# Neural-network predictions (not simulated directly)

* CrRh3Cu12 (P4/mmm): ML-DFT (r2SCAN) saturation magnetization 0.102 T
* Cu4Fe (I4/m): ML-DFT (r2SCAN) magnetic moment per atom 0.428 μB/atom
* Ce3GeSe4S2 (P-3m1): ML-r2SCAN+rVV10 imaginary part of the interband dielectric function at 1.5 eV 2.98
* SnTiMn2O6 (P-4n2): ML-r2SCAN+U and HSE06 ωLO,max 749 cm⁻¹
* Rb2AgScF6 (Pmn21): ML-r2SCAN+U estimated volumetric deformation potential of the energy gap 0.48 eV
* AISe (I-42d, no. 122), Sm replacing Ag, in the growth limit that most favours this defect: ML-r2SCAN with HSE06 band edges (remark: further charges may be stable) charge-state 0 formation energy (EF at the VB maximum) 2.45 eV
* Ru2MnNb (Fm-3m): ML-DFT (r2SCAN) inverse volume compressibility 226 GPa
* CH5N5O6PbS (P-1): ML-r2SCAN+rVV10 shifted to the HSE06 gap energy at which direct absorption first reaches 10 per micrometre 4.43 eV
* Sc2V2Zn (P6/mmm): ML-DFT (r2SCAN) reflection dip wavelength λ_dip 498 nm
* CuSbN (P-62m): ML-hybrid DFT (HSE06) estimated band-gap energy (incl. SOC) 0.02 eV
* RbScSe2O7 (R-3m): ML-r2SCAN + spin-orbit coupling r2SCAN Eg w/ SOC 4.67 eV
* Pd2RhGa2 (Cmcm): ML-DFT (r2SCAN) imaginary part of the interband dielectric function at 3 eV 10.8
* YAuGa2Ge (P4mm): ML-DFT (r2SCAN) reflectance at a wavelength of 550 nm 59.6 %
* SbO5P (C2/c), at a temperature of 300 K: ML-DFT (r2SCAN) lattice thermal diffusivity αL 3.26 mm²/s
* Ba2Ca4Zr3Ir3O18 (P21/c): ML-DFT (r2SCAN) vibrational free energy at 200 K 47.7 meV per atom
* HfCaF6 (P-1), at a temperature of 300 K: ML-DFT (r2SCAN) isochoric heat capacity per unit volume 2.08 MJ/(m³ K)